Compound & Theory & Remark & Result \\
\hline
(SiO2)0.784(Ta2O5)0.136(SrO)0.08 glass & ML-HSE06 & a learned potential made the glass & predicted gap with tail states 5.12 eV \\
Ge3As18Se79 glass (at.%) & ML-r²SCAN+D3 & a learned potential made the glass & predicted gap without tail states 1.63 eV \\
Si0.59La0.22Ta0.19O1.371N0.409 glass & ML-HSE06 & a learned potential made the glass & predicted gap with tail states 4.04 eV \\
amorphous Si74Ta14La12 oxide & ML-HSE06 & a learned potential made the glass & predicted gap with tail states 5.46 eV \\
(SiO2)0.515(Al2O3)0.17(MgO)0.316 glass & ML-HSE06 & a learned potential made the glass & predicted gap with tail states 5.42 eV \\
Nb46Te54 glass (at.%) & ML-r²SCAN+D3 & a learned potential made the glass & predicted gap without tail states 1.62 eV \\
amorphous Si57Al34La9 oxide & ML-r2SCAN & a learned potential made the glass & predicted gap with tail states 4.31 eV \\
amorphous La52Si48 oxynitride with 30% N & ML-HSE06 & a learned potential made the glass & predicted gap with tail states 4.15 eV \\
Si0.51Ti0.25Al0.24O1.166N0.476 glass & ML-HSE06 & a learned potential made the glass & predicted gap with tail states 3.14 eV \\
amorphous Ga17Si31Te52 & ML-HSE06 & a learned potential made the glass & predicted gap without tail states 1.72 eV \\
Si25As16Se59 glass (at.%) & ML-HSE06 & a learned potential made the glass & predicted gap without tail states 2.70 eV \\
Bi28Ga17S55 glass (at.%) & ML-HSE06 & a learned potential made the glass & predicted gap without tail states 2.11 eV \\